Within ML-r2SCAN, triclinic Lu17Al6VO36 (lutetium aluminum vanadium oxide) (space group P1, triclinic) is found to have a hole effective mass mp* of 32.0 mₑ.
Within ML-r2SCAN, Rb3Li2GaMo4O16 (space group I-42d) is found to have a hole effective mass mp* of 28.1 mₑ.
Cu2(PO4)(OH) (space group P21/c) was studied in ML-r2SCAN, where its hole effective mass mp* equals 11.3 mₑ.
K4W3Mo3O20 (space group C2/c) was studied in ML-r2SCAN+U, where its hole effective mass mp* equals 15.9 mₑ.